Output of a DFT surrogate for real and hypothetical materials.

CuSiO3(1 0 -2) surface (P2_1/c), from the bulk band edges
functional: ML-HSE06 hybrid DFT
ionization energy: 7.96 eV

AlAs0.1875P0.8125/MgS0.9375Se0.0625 on Al0.3125Ga0.6875P(001)
functional: ML-HSE06 + SOC
remark: this method failed a lab check
valence band offset ΔE_v (positive if lower in MgS0.9375Se0.0625): 1.64 eV

Y2Rh3Al5 (Cmc2_1)
functional: ML-r2SCAN meta-GGA
bulk elastic modulus: 119 GPa

Hf5O2P5 (C2/m)
functional: ML-r2SCAN meta-GGA
formation energy: -1.77 eV/atom